Neural-network predictions for known or invented materials (not simulated directly).

formula	functional	remark	formation energy [eV/atom]
amorphous Se-In-Ga (16 at.% In and 12 at.% Ga, balance Se)	ML-r2SCAN+rVV10	a learned potential made the glass	-0.4
amorphous Se-Sb-Ga-Te (16 at.% Sb, 16 at.% Ga and 7 at.% Te, balance Se)	ML-r2SCAN+rVV10	a learned potential made the glass	-0.3
amorphous Si60B31Ca9	ML-r2SCAN	a learned potential made the glass	0.1
amorphous SiB2C30.333 (3.046 g/cm3)	ML-r2SCAN+rVV10	a learned potential made the glass	0.6